{"compound": "Sr2Ca2Ta2O9", "space_group": "P2_1/c, No. 14", "system": "Cl-on-O substitution", "method": "ML-r2SCAN with HSE06 band edges", "remark": "further charges may be stable", "donor level (+1/0) above Ev [eV]": 4.89}
{"compound": "H32C5S6N10O26", "space_group": "P2_1/c, No. 14", "system": "Li interstitial", "method": "ML-DFT-HSE06", "remark": "further charges may be stable", "donor level (+1/0) above Ev [eV]": 5.33}
{"compound": "InSb", "space_group": "P6_3mc, No. 186", "system": "H interstitial", "method": "ML-DFT-HSE06", "remark": "further charges may be stable", "donor level (+1/0) above Ev [eV]": 0.38}
{"compound": "Sr(NO3)2", "space_group": "Pa-3, No. 205", "system": "Br-on-O substitution", "method": "ML-DFT-HSE06", "remark": "further charges may be stable", "donor level (+1/0) above Ev [eV]": 2.52}
{"compound": "ZnAlON", "space_group": "Pmc21", "system": "C on N's site", "method": "ML-DFT-HSE06", "remark": "further charges may be stable", "donor level (+1/0) above Ev [eV]": 0.71}
{"compound": "Mg2AlGe2P5", "space_group": "P21", "system": "interstitial Mg", "method": "ML-DFT-HSE06", "remark": "further charges may be stable", "donor level (+1/0) above Ev [eV]": 1.88}
{"compound": "SrMg2N2", "space_group": "Pnna, No. 52", "system": "Al-on-Mg substitution", "method": "ML-DD-RSH-CAM", "remark": "further charges may be stable", "donor level (+1/0) above Ev [eV]": 3.39}
{"compound": "La4SbAsO10", "space_group": "P-1, No. 2", "system": "N-on-O substitution", "method": "ML-r2SCAN with HSE06 band edges", "remark": "further charges may be stable", "donor level (+1/0) above Ev [eV]": 0.88}
{"compound": "Ca3SnO", "space_group": "Pm-3m, No. 221", "system": "antisite O on the Sn sublattice", "method": "ML-r2SCAN with HSE06 band edges", "remark": "further charges may be stable", "donor level (+1/0) above Ev [eV]": 0.15}
{"compound": "ScOCl", "space_group": "Pmmn, No. 59", "system": "Cl self-interstitial", "method": "ML-DFT-HSE06", "remark": "further charges may be stable", "donor level (+1/0) above Ev [eV]": 1.87}
{"compound": "LaGe3N5", "space_group": "Cmmm, No. 65", "system": "vanadium interstitial", "method": "ML-DFT-HSE06", "remark": "further charges may be stable", "donor level (+1/0) above Ev [eV]": 2.40}
{"compound": "Mg2TaN3", "space_group": "Cmc2_1, No. 36", "system": "N vacancy", "method": "ML-DFT-HSE06", "remark": "further charges may be stable", "donor level (+1/0) above Ev [eV]": 3.15}
{"compound": "MgSiAs2", "space_group": "I-42d, No. 122", "system": "antisite Si on the Mg sublattice", "method": "ML-r2SCAN with HSE06 band edges", "remark": "further charges may be stable", "donor level (+1/0) above Ev [eV]": 1.26}
{"compound": "CuMg2AlSe4", "space_group": "I-42m, No. 121", "system": "F-on-Se substitution", "method": "ML-DFT-HSE06", "remark": "further charges may be stable", "donor level (+1/0) above Ev [eV]": 2.00}
{"compound": "Cd2SnGeP4", "space_group": "I-4", "system": "interstitial Cu", "method": "ML-DFT-HSE06", "remark": "further charges may be stable", "donor level (+1/0) above Ev [eV]": 1.42}
{"compound": "Cd3BeTe4", "space_group": "P-43m, No. 215", "system": "C-on-Be substitution", "method": "ML-DFT-HSE06", "remark": "further charges may be stable", "donor level (+1/0) above Ev [eV]": 0.60}
{"compound": "Mg3TeO6", "space_group": "R-3, No. 148", "system": "S-on-O substitution", "method": "ML-DFT-HSE06", "remark": "further charges may be stable", "donor level (+1/0) above Ev [eV]": 1.89}
{"compound": "ScN", "space_group": "Fm-3m", "system": "interstitial H", "method": "ML-r2SCAN with HSE06 band edges", "remark": "further charges may be stable", "donor level (+1/0) above Ev [eV]": 0.90}
{"compound": "Li5TaO5", "space_group": "C2/m, No. 12", "system": "W-on-Ta substitution", "method": "ML-DD-RSH-CAM", "remark": "further charges may be stable", "donor level (+1/0) above Ev [eV]": 4.41}
{"compound": "Sc3BO6", "space_group": "Cmc2_1, No. 36", "system": "Nb-on-B substitution", "method": "ML-r2SCAN with HSE06 band edges", "remark": "further charges may be stable", "donor level (+1/0) above Ev [eV]": 4.04}
{"compound": "Cd4SeS3", "space_group": "Pmn21", "system": "Yb on Cd's site", "method": "ML-r2SCAN+rVV10 with HSE06 band edges", "remark": "further charges may be stable", "donor level (+1/0) above Ev [eV]": 0.88}
{"compound": "CsLaSi2Te2O12", "space_group": "P-1", "system": "V on Si's site", "method": "ML-r2SCAN with HSE06 band edges", "remark": "further charges may be stable", "donor level (+1/0) above Ev [eV]": 2.88}
{"compound": "Bi2MnSe4", "space_group": "C2/m, No. 12", "system": "H interstitial", "method": "ML-r2SCAN with HSE06 band edges", "remark": "further charges may be stable", "donor level (+1/0) above Ev [eV]": 1.12}
{"compound": "AgMg2InSe4", "space_group": "I-42m", "system": "C on Se's site", "method": "ML-DFT-HSE06", "remark": "further charges may be stable", "donor level (+1/0) above Ev [eV]": 0.57}